Estimates for ideal, clean interfaces

Q: What does surrogate r²SCAN+rVV10 give for pyrite-type PdAs2(110) deposited on orthorhombic PtGe(101)?
A: The work of separation is 1.8 J/m².

Q: What does surrogate r²SCAN+rVV10 give for monoclinic Pt3Si(11-1) deposited on β-Mo2N(101)?
A: The work of separation is 4.9 J/m².

Q: What does surrogate r²SCAN+rVV10 give for fcc Co(111) deposited on TiSi2(010) [Cmcm]?
A: The work of separation is 4.6 J/m².

Q: What does surrogate r²SCAN+rVV10 give for Fm-3m InTe(110) on I-42d CuAlTe2(001) (remark: this method failed a lab check: work of separation)?
A: The work of separation is 0.4 J/m².

Q: What does surrogate r²SCAN+rVV10 give for C15 YNi2(100) deposited on cubic LiZn(111)?
A: The work of separation is 2.1 J/m².

Task: estimate the surrogate r²SCAN+rVV10 result for orthorhombic Cr3C2(101) deposited on hexagonal LaSeF(10-10) (remark: this method failed a lab check: work of separation).
Answer: work of separation 0.8 J/m²

Q: What does surrogate r²SCAN+rVV10 give for hexagonal TiB2(10-12) deposited on hexagonal K3Bi(10-11) (remark: this method failed a lab check: work of separation)?
A: The work of separation is 1.4 J/m².

Q: What does surrogate r²SCAN+rVV10 give for cubic ScPt(110) deposited on orthorhombic ZnGeN2(010) (remark: this method failed a lab check: work of separation)?
A: The work of separation is 2.7 J/m².

Task: estimate the surrogate r²SCAN+rVV10 result for tetragonal ScPO4(110) deposited on monoclinic Te2O5(10-1).
Answer: work of separation 0.6 J/m²

Task: estimate the surrogate r²SCAN+rVV10 result for cubic Sc3InN(110) deposited on tetragonal WSi2(001).
Answer: work of separation 2.9 J/m²

Task: estimate the surrogate r²SCAN+rVV10 result for cubic CoSi2(111) deposited on L12 NbRh3(100).
Answer: work of separation 4.4 J/m²

Task: estimate the surrogate r²SCAN+rVV10 result for hexagonal Sm(0001) deposited on c-BN(110) (remark: this method failed a lab check: work of separation).
Answer: work of separation 1.9 J/m²

Task: estimate the surrogate r²SCAN+rVV10 result for fcc Th(100) deposited on cubic FeCo(110).
Answer: work of separation 3.7 J/m²

Q: What does surrogate r²SCAN+rVV10 give for tetragonal SnO2(100) deposited on trigonal HfSe2(0001)?
A: The work of separation is 0.3 J/m².

Task: estimate the surrogate r²SCAN+rVV10 result for Chevrel-phase Mo3Te4(11-20) deposited on orthorhombic FeAl6(111).
Answer: work of separation 0.8 J/m²

Task: estimate the surrogate r²SCAN+rVV10 result for monoclinic Pt6Si5(001) deposited on rhombohedral BaGeF6(11-20) (remark: this method failed a lab check: work of separation).
Answer: work of separation 0.4 J/m²